Estimates for ideal, clean interfaces

At the ML-estimated r2SCAN+rVV10 level, Mg(10-10) on top of LiF(100) (remark: this method failed a lab check: work of separation) shows an interfacial work of separation of 0.4 J/m².
At the ML-estimated r2SCAN+rVV10 level, Ag(001)/YB2(10−11) (remark: this method has passed no lab check, and failed one on pairs that react) shows an interfacial work of separation of 2 J/m².
At the ML-estimated r2SCAN+rVV10 level, TaN(11-20) [P-6m2] on top of ferroelectric orthorhombic ZrO2(110) (remark: this method failed a lab check: work of separation) shows an interfacial work of separation of 3.3 J/m².
According to ML-estimated r2SCAN+rVV10, Ti3Ge(110) on top of CoGa(110) has an interfacial work of separation of 3.3 J/m².
According to ML-estimated r2SCAN+rVV10, cubic GaN(111)A on top of KLaO2(0001) has an interfacial work of separation of 0.7 J/m².
According to ML-estimated r2SCAN+rVV10, Fd-3m HfW2(100) on Cmc21 Ca3Ti2O7(100) (remark: this method failed a lab check: work of separation) has an interfacial work of separation of 2.3 J/m².
At the ML-estimated r2SCAN+rVV10 level, BaZrO3(110) on top of tetragonal BaTiO3(210) shows an interfacial work of separation of 1.5 J/m².
At the ML-estimated r2SCAN+rVV10 level, Rh(111) on top of CuRhO2(11-20) (remark: this method failed a lab check: work of separation) shows an interfacial work of separation of 2.8 J/m².
At the ML-estimated r2SCAN+rVV10 level, SrCO3(001) on top of SiC(111)A [F-43m] shows an interfacial work of separation of 1.4 J/m².
At the ML-estimated r2SCAN+rVV10 level, InTe(110) on top of YAlO3(100) (remark: this method failed a lab check: work of separation) shows an interfacial work of separation of 0.7 J/m².
At the ML-estimated r2SCAN+rVV10 level, Sn(100) on top of HoHg(110) shows an interfacial work of separation of 1.8 J/m².
At the ML-estimated r2SCAN+rVV10 level, NbGe2(10-10) on top of MgV2O6(001) (remark: this method failed a lab check: work of separation) shows an interfacial work of separation of 1.4 J/m².
According to ML-estimated r2SCAN+rVV10, PrPt2(110) on top of B6As(10-11) (remark: this method failed a lab check: work of separation) has an interfacial work of separation of 3.3 J/m².
According to ML-estimated r2SCAN+rVV10, Pm-3m CuAu3(111) on P63mc ZnO(0001)A (remark: this method failed a lab check: work of separation) has an interfacial work of separation of 1.5 J/m².
At the ML-estimated r2SCAN+rVV10 level, R-3m Bi(01-15) on Pbcn W2C(010) shows an interfacial work of separation of 2.5 J/m².
At the ML-estimated r2SCAN+rVV10 level, Hf2S(0001) on top of LaMg2(110) shows an interfacial work of separation of 2.5 J/m².
According to ML-estimated r2SCAN+rVV10, Sc2C(01-11) on top of SrAs(10-10) (remark: this method failed a lab check: work of separation) has an interfacial work of separation of 1.5 J/m².
According to ML-estimated r2SCAN+rVV10, LuIr2(111) on top of WSe2(0001) (remark: this method failed a lab check: work of separation) has an interfacial work of separation of 1 J/m².
According to ML-estimated r2SCAN+rVV10, P6/mmm LaGa2(10-11) on I-42d ZnSnP2(101) (remark: this method failed a lab check: work of separation) has an interfacial work of separation of 1.5 J/m².
At the ML-estimated r2SCAN+rVV10 level, TaGe2(0001) on top of TaN(10-10) [P-62m] shows an interfacial work of separation of 3.8 J/m².
According to ML-estimated r2SCAN+rVV10, Os(0001) on top of V3Sn(100) has an interfacial work of separation of 4.8 J/m².
According to ML-estimated r2SCAN+rVV10, C2/m NbSb2(10-1) on I4/mcm W5Si3(110) has an interfacial work of separation of 2 J/m².
According to ML-estimated r2SCAN+rVV10, Al3Sc(111)/BaO(001) (remark: this method failed a lab check: a work of adhesion's change between two substrates) has an interfacial work of separation of 0.8 J/m².
According to ML-estimated r2SCAN+rVV10, TaSb2(20-1) on top of cubic CdSe(110) (remark: this method failed a lab check: work of separation) has an interfacial work of separation of 0.4 J/m².